Estimated by a model fitted to DFT

Within estimated r²SCAN, C migration by the vacancy mechanism in Y3Al5O12 in Ia-3d (garnet, on O's site, paired with a vacancy of O, charge 0) is found to have a migration barrier of 2.32 eV.
Within ML-predicted r²SCAN, diffusion of Sc-site Sr via Sc vacancies in bixbyite Sc<sub>2</sub>O<sub>3</sub> (4- charge state) is found to have a migration barrier of 2.81 eV.
Within ML-predicted r²SCAN, migration of the Be interstitial in zircon-type ZrSiO<sub>4</sub> (2+ charge state) is found to have a migration barrier of 0.54 eV.
Within ML-predicted r²SCAN, migration of the Te interstitial in polar orthorhombic HfO<sub>2</sub> (neutral charge state) is found to have a migration barrier of 1.14 eV.
Migration of the Sn interstitial in fluorite-type CaF<sub>2</sub> (neutral charge state) was studied in surrogate r²SCAN, where its migration barrier equals 0.89 eV.
Migration of the Hf interstitial in β-Si<sub>3</sub>N<sub>4</sub> (neutral charge state) was studied in ML-estimated HSE06, where its migration barrier equals 0.65 eV.
Within ML-estimated HSE06, diffusion of O-site As via O vacancies in hexagonal La<sub>2</sub>O<sub>3</sub> (1- charge state) is found to have a migration barrier of 2.97 eV.
Within ML-predicted r²SCAN, W migration by the interstitial mechanism in GeO2 in P3121 (α-quartz, charge +1) is found to have a migration barrier of 1.28 eV.
Within ML-predicted r²SCAN, diffusion of C-site As via C vacancies in diamond-cubic C (neutral charge state) is found to have a migration barrier of 8.46 eV.
Zn migration by the interstitial mechanism in GaN in P63mc (wurtzite, charge 0) was studied in ML-r²SCAN, where its migration barrier equals 0.77 eV.
Diffusion of Zn-site Ta via Zn vacancies in ZnTe (neutral charge state) was studied in surrogate HSE06, where its migration barrier equals 1.62 eV.
Within surrogate HSE06, migration of the B interstitial in ordered crystalline ZnGaInO<sub>4</sub> (1- charge state) is found to have a migration barrier of 1.53 eV.
Migration of the Si interstitial in rhombohedral YOF (2+ charge state) was studied in surrogate r²SCAN, where its migration barrier equals 1.55 eV.
Within ML-r²SCAN, migration of the vanadium interstitial in bixbyite Y<sub>2</sub>O<sub>3</sub> (neutral charge state) is found to have a migration barrier of 1.24 eV.
Within estimated r²SCAN, migration of the W interstitial in β-Ga<sub>2</sub>O<sub>3</sub> (2+ charge state) is found to have a migration barrier of 1.39 eV.
Within ML-estimated r²SCAN, migration of the F interstitial in orthorhombic NiSi is found to have a migration barrier of 0.56 eV.
Migration of the vanadium interstitial in 3C-SiC (3+ charge state) was studied in ML-estimated HSE06, where its migration barrier equals 2.71 eV.
Within ML-estimated r²SCAN, migration of the Fe interstitial in rutile TiO<sub>2</sub> (3+ charge state) is found to have a migration barrier of 1.19 eV.
Migration of the Co interstitial in zinc blende BN (1+ charge state) was studied in ML-predicted r²SCAN, where its migration barrier equals 1.22 eV.
Be migration by the interstitial mechanism in SiGe in F-43m (ordered zinc-blende, charge 0) was studied in ML-predicted r²SCAN, where its migration barrier equals 0.71 eV.
Within ML-r²SCAN, migration of the Si interstitial in Ge (neutral charge state) is found to have a migration barrier of 0.64 eV.
Migration of the P interstitial in GaAs (neutral charge state) was studied in estimated r²SCAN, where its migration barrier equals 0.7 eV.
Within surrogate r²SCAN, Be migration by the vacancy mechanism in Cu in Fm-3m (fcc, on Cu's site, paired with a vacancy of Cu) is found to have a migration barrier of 0.71 eV.
Diffusion of Nb-site Al via Nb vacancies in Nb was studied in ML-r²SCAN, where its migration barrier equals 0.97 eV.